Estimates, from a fitted model

For each compound: ML-estimated band-gap energy [electron volts]; ML-estimated formation energy [eV atom⁻¹]; ML-estimated highest phonon frequency [cm⁻¹]; ML-estimated volume per atom [Å³]; ML-estimated bulk modulus [gigapascals]
SiPdS4 = 1.66 -0.54 574 21.1 26
AgGaSn₀.₇₅Ge₀.₂₅Te₄ = 0.75 -0.26 223 31.3 28
AuNbSe₃ = 0.56 -0.59 283 22.0 44
Rb₄Sr₀.₀₃Pb₀.₉₇O₄ = 2.25 -1.43 538 23.2 32
Ga2Se2.25O0.75 = 2.52 -1.08 608 22.9 41
MnSi₀.₃₄Ge₀.₆₆O₄ = 2.31 -2.06 906 11.74 90
Ho₂SrSi₃O₁₀ = 6.90 -3.52 1052 12.88 120
AuInSO = 1.65 -0.78 592 18.01 68
Zn₀.₈₂Hg₀.₁₈Se = 1.60 -0.73 234 23.6 61
CsEu₂TeO₆ (P2₁/c, monoclinic) = 2.97 -2.55 719 15.72 90
Ba₂Sb₂Te₅ = 0.67 -0.94 158 36.1 31
EuV₂BiS₈ = 0.79 -0.98 461 22.3 44
CaMnN₃ = 1.17 -0.50 1164 12.48 90
CuBi₀.₇As₀.₃P₂O₆ = 2.39 -1.88 1136 13.40 57
Li₂.₈₅As₀.₇Se₀.₁₅ = 2.16 -0.81 442 15.69 31
Pb₀.₉₁Sr₀.₀₉Se = 0.39 -0.62 63.4 29.0 51
Sn₀.₅₄Ge₀.₄₆Se = 0.95 -0.39 218 25.1 37
Na2Cd(SiSe3)2 = 2.69 -0.85 481 26.3 25
Yb₂CdIn₂Co₂O₁₀ = 2.39 -2.22 672 11.87 170
Cd5Te3Se2 = 1.38 -0.59 180 31.1 47
Cd₀.₇₇₆Zn₀.₀₂₄Ga₂.₁Ag₀.₁Te₄ = 1.42 -0.46 221 31.2 33
Dy₃O₄ = 4.59 -3.85 575 15.11 150
Ga₁.₉₁₂₄Sn₀.₀₈₇₆N₃ = 2.78 -0.31 882 11.67 160
Cd0.98Hg0.02Se = 1.60 -0.72 191 28.1 52